Rough figures, taken from calculations and perturbed at random.

The approximate r2SCAN+rVV10 with HSE06 band edges prediction for the band offset VBM(MoSe2) − VBM(HfSeS) of 1L-HfSeS/1L-MoSe2 (remark: this method failed a lab check: barrier for holes) is 0.51 eV.
At the approximate r2SCAN+rVV10 with HSE06 band edges level, the band offset VBM(TiNBr) − VBM(PdSe2) for PdSe2 on TiNBr (remark: unreliable, as it has next to no gap; this method failed a lab check: barrier for holes) is -0.94 eV.
Using approximate r2SCAN+rVV10 with HSE06 band edges, we find that the band offset VBM(ZrSeS) − VBM(PtS2) for 1L-PtS2/1L-ZrSeS (remark: this method failed a lab check: barrier for holes) is about 0.76 eV.
The approximate r2SCAN+rVV10 with HSE06 band edges data give the band offset VBM(HfSSe) − VBM(HfSeS) for HfSeS on HfSSe (remark: this method failed a lab check: barrier for holes) as about -0.07 eV.
The band offset VBM(BiTeI) − VBM(GaTe) that approximate r2SCAN+rVV10 with HSE06 band edges assigns to 1L-GaTe/1L-BiTeI (remark: this method failed a lab check: barrier for holes) is -0.52 eV.
